intermetallic Mg₂Ni₇IrRh₂ in P3̄m1 | ML-r2SCAN meta-GGA | atomization energy per atom with SOC 4.45 eV atom⁻¹
Ca4Au3Ge in Pmm2 | ML-r2SCAN meta-GGA | rms electron group velocity at EF 4.61 ×10⁵ m/s
lanthanum platinum zinc antimonide LaPt₂ZnSb in P2₁/m | ML-r2SCAN meta-GGA | bulk resistivity × electron mean free path 19.2 ×10⁻¹⁶ Ω m²
barium tin fluoride BaSnF₆ in R3̄m, (101̄0) face, from the bulk band edges | ML-r2SCAN meta-GGA | CBM depth below vacuum 3.53 eV
Se4Au3Ge in R-3m | ML-r2SCAN meta-GGA | interband imaginary permittivity ε″ at 0.5 eV 34.0
Ti4C3In in P63/mmc | ML-r2SCAN meta-GGA | lowest principal unscreened plasma frequency 1.67 eV
intermetallic Cu₄Ni₅ in I4/mmm | ML-r2SCAN meta-GGA | universal anisotropy 1.54
zirconium iridium rhodium silicide Zr₂IrRhSi₂ in P4̄2m | ML-r2SCAN meta-GGA | elastic modulus 241 GPa